# Predictions of a model fitted to DFT for real and hypothetical materials (not calculations)

formula & functional & remark & electron barrier [eV] \\
\hline
Ge$_{2}$Y$_{2}$O$_{5}$ on a GaN substrate & ML-r2SCAN with hybrid band edges & a learned potential made the glass; this method failed a lab check & 1.21 \\
Si$_{0.9}$Am$_{0.1}$O$_{1.95}$ on a GaN substrate & ML-r2SCAN with hybrid band edges & a learned potential made the glass; this method failed a lab check & 3.55 \\
P$_{0.9}$Hf$_{0.1}$O$_{0.94}$N$_{0.4}$ on a 4H-SiC substrate & ML-r2SCAN with hybrid band edges & a learned potential made the glass; this method failed a lab check & 3.47 \\
amorphous Ta0.7Ga0.3O2.2 on 4H-SiC & ML-r2SCAN with hybrid band edges & a learned potential made the glass; this method failed a lab check & 0.47 \\
amorphous Ga0.6Al0.4O1.5 on monolayer WSe2 & ML-r2SCAN with hybrid band edges & a learned potential made the glass; this method failed a lab check & -0.07 \\
Hf$_{2}$Sc$_{2}$O$_{7}$ on a monolayer MoS$_{2}$ substrate & ML-r2SCAN with hybrid band edges & a learned potential made the glass; this method failed a lab check & 2.59 \\
Si$_{0.6}$Hf$_{0.4}$O$_{2}$ on a GaN substrate & ML-r2SCAN with hybrid band edges & a learned potential made the glass; this method failed a lab check & 3.21 \\
Hf$_{0.9}$Zr$_{0.1}$O$_{2}$ on an In$_{2}$AsP substrate & ML-r2SCAN with hybrid band edges & a learned potential made the glass; this method failed a lab check & 2.96 \\
Zr$_{0.8}$Ga$_{0.2}$O$_{1.9}$ on a 4H-SiC substrate & ML-r2SCAN with hybrid band edges & a learned potential made the glass; this method failed a lab check & 0.42 \\
Zr$_{0.7}$Al$_{0.3}$O$_{1.35}$V$_{0.34}$ on a GaN substrate & ML-r2SCAN with hybrid band edges & a learned potential made the glass; this method failed a lab check & 1.14 \\
Si$_{2}$Er$_{2}$O$_{7}$ on a 4H-SiC substrate & ML-r2SCAN with hybrid band edges & a learned potential made the glass; this method failed a lab check; 4f levels left out & 1.58 \\
Ti$_{0.9}$Y$_{0.1}$O$_{1.19}$N$_{0.51}$ on a monolayer MoS$_{2}$ substrate & ML-r2SCAN with hybrid band edges & a learned potential made the glass; this method failed a lab check & 0.53 \\